Within ML-r2SCAN+rVV10, Cs4HgCdSn2 (space group Pmma) is found to have an estimated energy gap of 0.5 eV.
Within ML-r2SCAN meta-GGA, tetragonal H31C14N17O16 (space group P4bm, no. 100) is found to have a shear modulus of 8 GPa.
monoclinic Zn3Ga6Ge3As4P8 (space group C2, no. 5) was studied in ML-HSE06 hybrid DFT, where its estimated energy gap equals 1.8 eV.
the protactinium pentachloride (110)/tungsten disulfide (0001) heterojunction was studied in ML-r2SCAN+rVV10 with HSE06 band edges, where its valence band offset ΔE_v (positive if lower in the substrate) equals -3.0 eV.
Within ML-r2SCAN+rVV10, a neutral selenium vacancy in tetragonal AgMn2InSe4 (space group I-42m, no. 121) (under selenium-rich conditions) is found to have a formation energy of 2.9 eV.
tetragonal CdBe3Se4 (space group I-42m, no. 121) was studied in ML-r2SCAN+rVV10, where its formation energy per atom equals -0.8 eV per atom.
The (02-3) surface of triclinic La8GdIn7O24 (space group P-1, no. 2) was studied in ML-r2SCAN meta-GGA, where its specific surface energy equals 1.1 J/m^2.
Within ML-HSE06 with spin–orbit coupling, a Ga0.1875In0.8125As/Al0.75Ga0.25As0.0625Sb0.9375 heterostructure on InAs(001) (remark: this method failed a lab check) is found to have a conduction band offset ΔE_c (positive if lower in the first layer) of 1.4 eV.